| Formula | Functional | Remark | Zero-frequency dielectric constant |
|---|---|---|---|
| melt-quenched amorphous TaHfTiGeOx (Ta:Hf:Ti:Ge = 39:30:16:15) | ML-r2SCAN meta-GGA | a learned potential made the glass | 16.9 |
| amorphous Zn66As21Al13 oxide | ML-r2SCAN meta-GGA | a learned potential made the glass | 11.3 |
| amorphous Se60Ba31Zr9 oxynitride with 19% N | ML-r2SCAN meta-GGA | a learned potential made the glass | 11.8 |
| melt-quenched amorphous GeInSnOx (Ge:In:Sn = 57:39:4) | ML-r2SCAN meta-GGA | a learned potential made the glass | 11.2 |
| melt-quenched amorphous Si-Y-Ca-O-N (cation ratio Si:Y:Ca = 74:15:11, N/(N+O) = 0.44) | ML-r2SCAN meta-GGA | a learned potential made the glass | 9.4 |
| amorphous Al80Ti20 oxide | ML-r2SCAN meta-GGA | a learned potential made the glass | 11.5 |
| amorphous Hf71Zr16Si13 oxynitride with 26% N | ML-r2SCAN meta-GGA | a learned potential made the glass | 20.5 |
| melt-quenched amorphous Si–N–O (22 at.% Si, 69 at.% N and 9 at.% O, mass density 3.077 g cm⁻³) | ML-r2SCAN meta-GGA | a learned potential made the glass | 8.3 |
| amorphous Ti92Pt8 oxide | ML-r2SCAN meta-GGA | a learned potential made the glass | 31.6 |
| melt-quenched amorphous Al-Y-La-O-N (cation ratio Al:Y:La = 86:9:5, N/(N+O) = 0.28) | ML-r2SCAN meta-GGA | a learned potential made the glass | 11.1 |
| melt-quenched amorphous HfGeMgOx (Hf:Ge:Mg = 64:28:8) | ML-r2SCAN meta-GGA | a learned potential made the glass | 14.9 |
| melt-quenched amorphous Sn-In-Zn-O (cation ratio Sn:In:Zn = 66:26:8) | ML-r2SCAN meta-GGA | a learned potential made the glass | 15.1 |
| amorphous In42Sn34Ga24 oxide | ML-r2SCAN meta-GGA | a learned potential made the glass | 14.8 |
| melt-quenched amorphous TaTiBiOx (Ta:Ti:Bi = 52:29:19) | ML-r2SCAN meta-GGA | a learned potential made the glass | 24.0 |
| amorphous Al51Si20B17In12 oxynitride with 8% N | ML-r2SCAN meta-GGA | a learned potential made the glass | 7.8 |
| amorphous Te43Sn32S25 | ML-r2SCAN meta-GGA | a learned potential made the glass | 34.9 |
| amorphous Si75Ge13Te8Ga4 oxide | ML-r2SCAN meta-GGA | a learned potential made the glass | 4.64 |
| melt-quenched amorphous LuHfOx (Lu:Hf = 59:41) | ML-r2SCAN meta-GGA | a learned potential made the glass | 16.7 |
| melt-quenched amorphous Ge–Se–S (48 at.% Ge, 16 at.% Se and 36 at.% S) | ML-r2SCAN meta-GGA | a learned potential made the glass | 17.3 |
| amorphous Si78La22 oxynitride with 17% N | ML-r2SCAN meta-GGA | a learned potential made the glass | 8.9 |
| melt-quenched amorphous HfBYOx (Hf:B:Y = 43:37:20) | ML-r2SCAN meta-GGA | a learned potential made the glass | 13.5 |
| melt-quenched amorphous InAlSnOx (In:Al:Sn = 52:27:21) | ML-r2SCAN meta-GGA | a learned potential made the glass | 14.0 |
| melt-quenched amorphous AlTaZrHfOx (Al:Ta:Zr:Hf = 30:27:24:19) | ML-r2SCAN meta-GGA | a learned potential made the glass | 16.8 |
| melt-quenched amorphous zirconium titanium tellurium oxide (Zr0.57Ti0.25Te0.18O2) | ML-r2SCAN meta-GGA | a learned potential made the glass | 22.6 |